However they are worded, all statements below give machine-learned estimates of the named method's results, not calculations or measurements. Some random noise has been added.

For the E_bind (positive = bound) for neutral pair from neutral constituents of the Mn-F pair (Mn_{Ge}–F_{i}) in zinc-blende Si0.5Ge0.5 (modeled as an ordered alloy), ML-HSE06 yields about 1.1 eV.
For interstitial Hf at the boundary between Si(111) and a film of YS (remark: an idealized interface), we find the ML-r2SCAN segregation energy to be -2.1 eV.
For the neutral complex binding energy of ML MoTe2 containing As substituting for Mo and substitutional Co on the Te site as nearest neighbours, ML-HSE06 yields 1.40 eV.
Density functional theory with ML-r2SCAN puts the dopant segregation energy for one Nb atom in an interstitial position sitting between the amorphous Lu2O3 film and the Ge(001) surface (remark: an idealized interface; a learned potential made the glass) at -4.5 eV.
System: Zn on a host lattice site in the interfacial region of Ti3Ga/Si(111) (remark: an idealized interface); functional: ML-r2SCAN; energy of segregation (dopant at the optimal interface site minus dopant in the semiconductor): -1.93 eV.
System: the Ag(111)/rutile-type TiO2(110) stack with 9.6 Mg atoms per square nanometre between the layers (remark: this method failed a lab check: a work of adhesion's change between two substrates); functional: ML-r²SCAN+rVV10; relaxed interfacial work of separation: about 2.2 J/m².
The short answer is that the ML-r²SCAN+rVV10 interfacial work of separation (both surfaces relaxed, impurity retained by the one that binds it more strongly) for Ni(001) in contact with TiO2-terminated SrTiO3(001) across an interface containing N at an areal density of 5.3 nm^-2 (remark: this method failed a lab check: a work of adhesion's change between two substrates) is 1.1 J/m².
What does ML-HSE06 give for the total binding energy (fully separated minus clustered, neutral charge states throughout) of the Mg3SiV complex in diamond-cubic Ge (No. 227)? 3.2 eV.
For the complex formed by a substitutional beryllium impurity at the germanium site and interstitial manganese in zinc-blende SiGe (alloy in an ordered configuration), the binding energy (positive if they attract) (between neutral defects) at the ML-HSE06 level of theory is 2.2 eV.
For reference, the ML-HSE06 binding energy (positive if they attract) (between neutral defects) for phosphorus incorporated on the oxygen sublattice next to arsenic incorporated on the gallium sublattice (PO–AsGa) in beta-Ga2O3 is 1.4 eV.
What does ML-HSE06 give for the interstitial detachment energy (cost of moving the added interstitial far from the cluster, all species neutral) of one Mo atom in an interstitial position added to a vacant site bordered by one Sb in substitutional positions in germanium? 2.79 eV.
The table lists the ML-r2SCAN relaxed adhesion energy (work per area to split the interface, minimized over which surface keeps the impurity) for an interface holding F at 0.85 monolayer coverage between Re(0001) and MoO2(010) (remark: not checked against measurements) as about 0.5 J/m².
As for a film of Cd(0001) on B-terminated Ta2B(001) with F impurities at 7.0e14 cm⁻² at the interface (remark: this method has passed no lab check, and failed one on pairs that react), the film-substrate work of separation (including relaxation, with the impurity remaining on the surface where it is more stable) with ML-r²SCAN+rVV10 comes out at about 0.66 J/m².
Next is a layer of Be(0001) on a substrate of YB2(10-11) with C at a coverage of 1/4 ML sandwiched between them (remark: this method has passed no lab check, and failed one on pairs that react), where ML-r²SCAN+rVV10 puts the work of separation at 2.7 J/m².
